Approximate values from a learned model for materials that may not exist:

ML-r2SCAN with HSE06's shift gives a-Si0.54In0.46O0.795N0.65 (remark: a learned potential made the glass; this method failed a lab check) a refractive index at 633 nm of 2.061.
ML-r²SCAN gives GdYRh2Ga (space group Imm2) a stiffness matrix element C12 of 89 GPa.